Estimated by a model fitted to DFT

Calculations on the N_O-Se_O pair in alpha-Al2O3 (space group R-3c) with estimated HSE06 (remark: shallow levels aren't counted) yield a 0/-1 thermodynamic level (from VBM) of 3.34 eV.
With estimated HSE06, we obtain for substitutional In on the Hf sublattice next to a Sr_Hf substitution in polar orthorhombic HfO2 (remark: shallow levels aren't counted) a transition level above valence band (0/-1) of 0.85 eV.
With estimated HSE06, we obtain for a vacant Ga site next to an O_i interstitial in monoclinic Ga2O3 (remark: shallow levels aren't counted) a transition level above valence band (0/-1) of 1.78 eV.
Calculations on the In-on-B substitution with one Li atom in place of a host B atom as its nearest neighbour in cubic BN with estimated HSE06 (remark: shallow levels aren't counted) yield a 0/-1 ionization level above the VBM of 1.44 eV.